formula, space group, case, method, remark, result
amorphous Ge66Ni25La9, -, -, ML-r²SCAN, a learned potential made the glass, density 6.60 g/cm³
tetragonal RhPd4Zn5 (001) surface, P4/mmm, -, ML-r²SCAN, -, surface energy 1.63 J/m²
orthorhombic Li3AlHgGeS3, I2_12_12_1, -, ML-r²SCAN, -, mean lattice thermal conductivity with one isotope of each element at 300 K by the Boltzmann equation in r2SCAN 1.62 W/(m K)
MgTiW3O12, R-3, -, ML-HSE06, -, energy of formation -2.41 eV per atom
triclinic GaNb3N6 (101) surface, P1, from the bulk band edges, ML-HSE06, -, ionization potential 6.36 eV
monoclinic CuSi2P3, Cc, "Al replacing Si (Al_Si), in the growth regime where the defect forms most readily", ML-r²SCAN with HSE06 band edges, further charges may be stable, formation energy with Fermi level in mid gap 0.23 eV
triclinic Ac3Al2FeO9, P-1, "Al_Fe + Fe_Al antisite pair, charge: 0", ML-r²SCAN, -, energy to exchange two nearby atoms 0.16 eV
cubic CN, F-43m, "C_N + N_C antisite pair, charge: 0", ML-r²SCAN, -, energy to exchange two nearby atoms 2.66 eV
a-SiO2/a-HfO2 heterostructure with a ternary oxide interlayer of 50 cation% Rb and 50 cation% Zr at a cation sheet density of 10.9×10¹⁴ cm⁻², -, -, ML-r²SCAN, a learned potential made the glass; this method failed a lab check; the HfO2 is largely crystalline, threshold shift -1.154 V
BeTe(110) grown on InN(10-10), -, -, ML-r²SCAN+rVV10, this method failed a lab check, work of separation 1.27 J/m²
cubic AgMg3Se4 (211) surface, Pm-3m, -, ML-r²SCAN, -, adsorption energy of F by r2SCAN -0.52 eV
Nb(110) grown on Ti5Si3(0001), -, -, ML-r²SCAN+rVV10, this method failed a lab check, work of separation 4.07 J/m²